Learned estimates of DFT results for materials that may not exist (not simulated directly).

ML-r2SCAN gives tetragonal Ca6Al [I4/mmm, No. 139] an imaginary part of the interband dielectric function at 1.5 eV of 10.4.
ML-r2SCAN+U and HSE06 predicts that CuTl2MoCl6 [Fm-3m] has a wavenumber of the most intense infrared band of 252 cm^-1.
ML-r2SCAN gives tetragonal LiRu2Al3 [P4/mmm, No. 123] a K/G of 1.41.
ML-r2SCAN gives monoclinic SrAl6Cu2Pd6O [Pm, No. 6] an avg. Im ε_inter for λ from 800 to 2500 nm of 40.6.
ML-r2SCAN+rVV10 gives monoclinic C14H21BrO3 [P2_1, No. 4] an electron effective mass along c of 7.0 m_e.
ML-r2SCAN gives tetragonal Na2Si3P3IrRh [P4/mmm, No. 123] a cohesive energy with SOC of 4.31 eV atom⁻¹.
ML-r2SCAN gives cubic MgFeIn9 [Im-3m, No. 229] a maximum spin moment within an atomic sphere of 2.56 μB.
ML-r2SCAN predicts that trigonal Sc9Al12Bi2Se [P31m, No. 157] has an avg. Im ε_inter for λ from 800 to 2500 nm of 39.3.